# Estimates from a network trained on simulations for materials that may not exist (not first-principles results)

When BaZnF4(010) on a GaAs(110) substrate, fit 2 is calculated with ML-r²SCAN+rVV10, the minimum interfacial distance is 2.09 Å.
When LaSb(100) on a VTc(111) substrate is calculated with ML-r²SCAN+rVV10, the minimum interfacial distance is 2.59 Å.
When Pm-3m Ti3AlC(100) on P213 CoTe(100) is calculated with ML-r²SCAN+rVV10, the minimum interfacial distance is 2.19 Å.
We ran ML-r²SCAN+rVV10 on SrTl(100) on a CaCd2Bi2(0001) (P-3m1) substrate and found that its minimum interfacial distance is 3.05 Å.
When TaS2(0001) on a V3Sb(111) substrate is calculated with ML-r²SCAN+rVV10, the minimum interfacial distance is 2.29 Å.
When Cu(100) on a TlCl(110) substrate is calculated with ML-r²SCAN+rVV10, the minimum interfacial distance is 2.46 Å.
When orthorhombic BaTiO3(100) on a BaZrO3(100) substrate is calculated with ML-r²SCAN+rVV10, the minimum interfacial distance is 1.95 Å.
We ran ML-r²SCAN+rVV10 on TiSi2(001) (Fddd) on a CaAgP(10-10) substrate and found that its minimum interfacial distance is 2.35 Å.
When P-4m2 Ga2AsP(100) [zincblende (110)] on R-3c Ga2O3(10-11), fit 3 is calculated with ML-r²SCAN+rVV10, the minimum interfacial distance is 1.89 Å.
When Mo(100) on a Ca4Sb2O(001) substrate is calculated with ML-r²SCAN+rVV10, the minimum interfacial distance is 2.88 Å.
We ran ML-r²SCAN+rVV10 on Cr(110) on a RhF3(10-14) substrate and found that its minimum interfacial distance is 1.98 Å.
We ran ML-r²SCAN+rVV10 on AlN(11-20) on a c-BN(110) substrate and found that its minimum interfacial distance is 1.52 Å.